Properties predicted by machine learning for real and hypothetical materials

| Formula | Theory | Remark | Electron barrier [eV] |
|---|---|---|---|
| P$\bar{3}$m1 ZrTe$_2$(0001) contact to R$\bar{3}$ S$_4$O$_9$(0001) | ML-r2SCAN+rVV10 with HSE06 band edges | this method failed a lab check | 1.39 |
| P4$_1$32 Ta$_3$Al$_2$C(100) contact to I$\bar{4}$2d ZnSnSb$_2$(100) | ML-r2SCAN+rVV10 with HSE06 band edges | this method failed a lab check | 0.35 |
| C2/m Ta$_2$Te$_3$(20$\bar{1}$) contact to F$\bar{4}$3m YNiSb(110) | ML-r2SCAN+rVV10 with HSE06 band edges | this method failed a lab check | 0.26 |
| Pm-3m YZn(100) on Imma Zn2SnO4(001) [spinel (100)] | ML-r2SCAN+rVV10 with HSE06 band edges | this method failed a lab check | -0.30 |
| Im$\bar{3}$m W(110) contact to Pnma MoO$_3$(100) | ML-r2SCAN+rVV10 with HSE06 band edges | this method failed a lab check | 0.18 |
| Fm$\bar{3}$m Co$_2$FeAl(110) contact to Pnma LuAlS$_3$(001), fit 2 | ML-r2SCAN+rVV10 with HSE06 band edges | this method failed a lab check | 0.81 |
| Fm$\bar{3}$m NdSe(100) contact to P6$_3$mc AlN(0001)A, fit 2 | ML-r2SCAN+rVV10 with HSE06 band edges | this method failed a lab check; 4f levels left out | 2.06 |
| Fm$\bar{3}$m YSb(100) contact to Fm$\bar{3}$m NaCl(110) | ML-r2SCAN+rVV10 with HSE06 band edges | this method failed a lab check | 1.86 |